interface of LaAl0.75Sc0.25O3 with K0.5Ag0.5NbO3 on BaTiO3(001); an ML model of a dielectric-dependent hybrid + spin-orbit coupling (remark: this method failed a lab check); ΔEv (LaAl0.75Sc0.25O3 relative to K0.5Ag0.5NbO3): -0.39 eV
SrGeO3/KTaO3 on KTaO3(001); an ML model of a dielectric-dependent hybrid + spin-orbit coupling (remark: this method failed a lab check); ΔEv (SrGeO3 relative to KTaO3): 0.45 eV
interface of β-Al1.5In0.5O3 with β-Al0.75In0.25GaO3 on β-Ga2O3(001); an ML model of a dielectric-dependent hybrid + spin-orbit coupling (remark: this method failed a lab check); ΔEv (β-Al1.5In0.5O3 relative to β-Al0.75In0.25GaO3): -0.24 eV
interface of PbTiO3 with Na0.5Ag0.5TaO3 on LaAlO3(001); an ML model of a dielectric-dependent hybrid + spin-orbit coupling (remark: this method failed a lab check); ΔEv (PbTiO3 relative to Na0.5Ag0.5TaO3): 0.66 eV
interface of NaTaO3 with KNbO3 on SrTiO3(001); an ML model of a dielectric-dependent hybrid + spin-orbit coupling (remark: this method failed a lab check); ΔEv (NaTaO3 relative to KNbO3): -0.31 eV
interface of SrZrO3 with PbTiO3 on AgTaO3(001); an ML model of a dielectric-dependent hybrid + spin-orbit coupling (remark: this method failed a lab check); ΔEv (SrZrO3 relative to PbTiO3): -1.56 eV
BiLuO3/LaScO3 on PbSnO3(001); an ML model of a dielectric-dependent hybrid + spin-orbit coupling (remark: this method failed a lab check); ΔEv (BiLuO3 relative to LaScO3): 1.01 eV
interface of SrSn0.5Ti0.5O3 with Ca0.5Pb0.5ZrO3 on SrTiO3(001); an ML model of a dielectric-dependent hybrid + spin-orbit coupling (remark: this method failed a lab check); ΔEv (SrSn0.5Ti0.5O3 relative to Ca0.5Pb0.5ZrO3): -1.53 eV